# Machine-learning estimates for materials that may not exist (not first-principles results)

CrMnO7Te2 [P2_1/c]
functional: ML-r²SCAN+U
effective mass (holes): 13.8 mₑ

Mg2O5Y2 [R-3m]
functional: ML-r²SCAN, averaged at 300 K, over all directions
avg. mh*: 1.95 mₑ

Ag3F7Pt [Pn-3m]
functional: ML-DFT (r2SCAN)
effective mass (holes): 7.0 mₑ

La3NTe3 [Pnma]
functional: ML-r²SCAN+rVV10
effective mass (holes): 0.84 mₑ

C11H14N2O3 [Cm]
functional: ML-r²SCAN+U
effective mass (holes): 8.5 mₑ

H3Tl [C2/m]
functional: ML-DFT (r2SCAN)
effective mass (holes): 0.58 mₑ

O6ScV2Zr [P1]
functional: ML-r²SCAN+U
effective mass (holes): 11.6 mₑ

Tl2WOF5 [I4mm]
functional: ML-r²SCAN+U
effective mass (holes): 14.0 mₑ

CuMoH14C13N4O2 [P-1]
functional: ML-r²SCAN+rVV10
effective mass (holes): 15.7 mₑ

C12H15N5O5 [P-1]
functional: ML-r²SCAN+rVV10
effective mass (holes): 10.0 mₑ

C5H8SnBrN2 [C2/m]
functional: ML-r²SCAN+rVV10
effective mass (holes): 3.01 mₑ

GdNa3O9Si3 [Ama2]
functional: ML-DFT (r2SCAN)
effective mass (holes): 8.5 mₑ

O9ScWY3 [P6_3]
functional: ML-DFT (r2SCAN)
effective mass (holes): 3.8 mₑ

Na2PbPuTe4 [P2/m]
functional: ML-r²SCAN+rVV10
effective mass (holes): 0.94 mₑ

F8LaSb [P2_1/m]
functional: ML-DFT (r2SCAN)
effective mass (holes): 16.0 mₑ

O20P4TaV3 [I4]
functional: ML-r²SCAN+U
effective mass (holes): 5.4 mₑ

NbNiO6Zr [C2/c]
functional: ML-r²SCAN+U
effective mass (holes): 2.41 mₑ

Cd5In5P2Sb3Te5 [Pmm2]
functional: ML-r²SCAN+rVV10
effective mass (holes): 0.318 mₑ

Al3As2Li5S2Se2Te6 [I-42d]
functional: ML-HSE06 with spin-orbit coupling where it matters, averaged at 300 K, over all directions
avg. mh* at the HSE06 level: 0.72 mₑ

Li4O6PdPu [C2]
functional: ML-r²SCAN+U
effective mass (holes): 7.4 mₑ

Cs2HfLiNaS4 [Cm]
functional: ML-r²SCAN+rVV10
effective mass (holes): 2.63 mₑ

AgBr6GdNa2 [P-3m1]
functional: ML-r²SCAN+rVV10
effective mass (holes): 2.60 mₑ

NiO6PtSm2 [P2_1/c]
functional: ML-r²SCAN+U
effective mass (holes): 2.23 mₑ

Gd2O12W3 [P2_13]
functional: ML-DFT (r2SCAN)
effective mass (holes): 26.5 mₑ

Ce2Cs2S3Te [P3m1]
functional: ML-r²SCAN+rVV10
effective mass (holes): 38 mₑ

AlO12Re3 [R3m]
functional: ML-DFT (r2SCAN)
effective mass (holes): 9.8 mₑ

HfO10Th4 [R-3m]
functional: ML-DFT (r2SCAN)
effective mass (holes): 1.87 mₑ

FMnNbO6Sb [Imma]
functional: ML-r²SCAN+rVV10
effective mass (holes): 3.13 mₑ

BaH8Li2Ni [P-3m1]
functional: ML-DFT (r2SCAN)
effective mass (holes): 0.61 mₑ

I6K2Sn [P4/mnc]
functional: ML-r²SCAN+rVV10
effective mass (holes): 1.10 mₑ

AcFI2 [R3m]
functional: ML-r²SCAN+rVV10
effective mass (holes): 1.50 mₑ

CsK2Tl3F6 [C2/m]
functional: ML-r²SCAN+rVV10
effective mass (holes): 3.08 mₑ